Output of a DFT surrogate for known or invented materials:

Cd1 S2(111) slab [Pa-3, #205] | ML-r2SCAN | ionization energy 5.33 eV
Cr2 K2 Pu1 S6(001) slab [C2/m, #12] | ML-r2SCAN+rVV10 | ionization energy 1.76 eV